- H₁₀C₇S₂ (Aem2, orthorhombic): ML-r²SCAN+rVV10 electron effective mass m* 2.56 m_0
- Cs₂HgSnS₄ (P2/c, monoclinic): ML-r²SCAN+rVV10 κL (avg., isotopically pure, 300 K, r2SCAN-BTE) 0.41 W m⁻¹ K⁻¹
- ZnBa6SiO12 (I41/acd): ML-r²SCAN+U bulk elastic modulus 84 GPa
- rhombohedral LaAlO₃(011̄2)/orthorhombic Ag₂BaSnS₄(100) interface: ML-r²SCAN+rVV10 with HSE06 band edges ΔEv (film relative to the substrate) -2.10 eV
- IrAuTc (P6̄2m, hexagonal): ML-PBEsol+SOC resistivity ρ at 300 K 32.8 μΩ-cm
- Si₁₄Cu₁₂ClBO₂ (P1̄, triclinic): ML-r²SCAN+rVV10 ΔEf -0.26 eV atom⁻¹
- CoGa₂TiO₆ (P2/c, monoclinic): ML-DFT-HSE06 estimated band-gap energy 3.43 eV
- P6/mmm ThIr5(10-10) on R-3c Al2O3(01-12): ML-r²SCAN+rVV10 with HSE06 band edges (remark: this method failed a lab check) n-SBH 3.92 eV
- Mg₁₄MnSb (Cmmm, orthorhombic): ML-DFT-r2SCAN estimated band-gap energy 0.00 eV
- In₀.₁₈₇₅Al₀.₁₂₅Ga₀.₆₈₇₅As₀.₃₇₅P₀.₆₂₅/In₀.₁₂₅Ga₀.₈₇₅As₀.₂₅P₀.₇₅, strained to In₀.₈₇₅Al₀.₁₂₅P (001): ML-HSE06+SOC (remark: this method failed a lab check) ΔEc (second layer relative to the first layer) -0.05 eV
- V₂Ru₃Si (P3̄m1, trigonal): ML-r²SCAN0 ΔEf -0.55 eV atom⁻¹
- SrCa₂La₂GdSi₁₂ (P2/m, monoclinic): ML-DFT-r2SCAN modulus of elasticity in shear 43.3 GPa
- UOClBr (Pc): ML-DFT-HSE06 estimated band-gap energy 2.50 eV
- Ag₈AlSi₂ (C2/m, monoclinic): ML-DFT-r2SCAN Drude plasma frequency 5.59 eV
- cadmium gallate (Pnma, orthorhombic): ML-DFT-r2SCAN low-frequency dielectric constant 17.1
- ZnTe/CdS, strained to GaP₀.₁₈₇₅Sb₀.₈₁₂₅ (001): ML-HSE06+SOC (remark: this method failed a lab check) ΔEc (second layer relative to the first layer) -1.34 eV
- Ta₂Te₆MoW₃S₆ (Pc, monoclinic): ML-DD-r²SCANH with spin-orbit coupling estimated band-gap energy 0.62 eV
- Fm-3m NaBr(100) on I41/a ZrGeO4(112): ML-r²SCAN+rVV10 (remark: this method failed a lab check) work of separation (WoS) 0.60 J/m^2
- glassy Ta₀.₄₈Zr₀.₃₈Hf₀.₁₄O₂.₂₄: ML-DFT-r2SCAN (remark: a learned potential made the glass) static dielectric constant 20.5
- Te (Pm-3n), dilute Zn solute: ML-DFT-r2SCAN solution energy relative to the elemental solute -0.31 eV
- La₂PdS₅ (P2₁, monoclinic): ML-r²SCAN+rVV10 estimated band-gap energy 0.55 eV
- SrScRhS₄ (Pnma, orthorhombic), point defect Li_Sr: ML-DFT-HSE06 (remark: further charges may be stable) acceptor ionization energy (0/−) 0.08 eV
- glassy Al₀.₅₄Ta₀.₂₄Si₀.₂₂O₁.₈₅: ML-DFT-r2SCAN (remark: a learned potential made the glass) E_form -3.02 eV atom⁻¹
- Al2VCN (F222): ML-DFT-r2SCAN estimated band-gap energy 0.00 eV